All results below come from a machine-learned surrogate that estimates what the named method would give; none is a calculation or measurement. Some random noise has been added.

At the ML-DFT-r2SCAN level, the interfacial dopant segregation energy for a single Al atom replacing Ge at the La/Ge (110) interface (remark: an idealized interface) is about -0.5 eV.
If ML-DFT-r2SCAN is used for a single H interstitial at the buried interface of In (body-centred tetragonal)-covered Si (110) (remark: an idealized interface), the resulting segregation energy (best interface site versus semiconductor bulk, negative values favour pile-up) is -1.1 eV.
Estimated binding energy of the complex for neutral pair from neutral constituents (energy cost of separating the pair) for a Cr–S defect pair (Cr$_\text{i}$–S$_\text{Te}$) in zinc-blende ZnTe (ML-DFT-HSE06): about 0.36 eV.
This section concerns Ge on a host lattice site at the LaSn3 (relaxed from COD 5910073)/Si (110) interface (remark: an idealized interface), whose solute segregation energy (energy with the dopant at its preferred interface site less that with it in the semiconductor) in ML-DFT-r2SCAN is -0.5 eV.
Going by ML-DFT-HSE06, the defect-pair binding energy for the Pd adatom paired with Sb at a site normally held by Mo at nearest-neighbour distance in monolayer MoTe2 (remark: all defects neutral) should be 2.1 eV.
Here the E_bind (positive means attraction) for neutral defects for H on Se's site next to interstitial Ni in zinc-blende ZnSe (F-43m) is given by ML-DFT-HSE06 as 2.5 eV.
Q: What is the ML-DFT-HSE06 interstitial trapping energy for the complex formed when a single Pt interstitial joins a vacancy whose nearest neighbours include one Sb in α-Ge (remark: all defects neutral)? A: 3.4 eV.
For Sn on the Ge sublattice where a-TiZrO4 meets Ge (001) (remark: an idealized interface; a learned potential made the glass), we find the ML-DFT-r2SCAN dopant segregation energy to be -0.3 eV.
In the ML-DFT-HSE06 description of Ni on Si's site next to interstitial Cu in diamond cubic Si (Fd-3m), the association energy (positive if bound) for neutral pair from neutral constituents is 1.9 eV.
We consider W on Sr's site next to interstitial Cr in tetragonal SrTiO3 (I4/mcm), for which the ML-DFT-HSE06 E$_{bind}$ (neutral pair from neutral constituents, positive = bound) is 3.70 eV.
The ML-DFT-HSE06 E_b (neutral defects, positive means attraction) for an Al interstitial neighboring Zn at a substitutional site (Al_i–Zn_Ge) in diamond-cubic Ge is 1.9 eV.
The predicted interface segregation energy (lowest-energy interface site minus semiconductor bulk site) for one Mn atom in an interstitial position at the interface of V3Ge (relaxed from COD 1538974) on Si (001) (remark: an idealized interface), using ML-DFT-r2SCAN, is -2.4 eV.
Modelling Sb (0001) on B-terminated HfB2 (0001) (aluminium diboride structure) with a sheet density of 8.8e14 Zr atoms per cm² between them (remark: not checked against measurements) with ML-DFT-r2SCAN, one finds that the work of separation after relaxation is 2.2 J/m2.
For reference, the ML-DFT-r2SCAN interfacial dopant segregation energy for an interface between PtGe and Si (111) containing Bi substituting for Si (remark: an idealized interface) is about -0.85 eV.
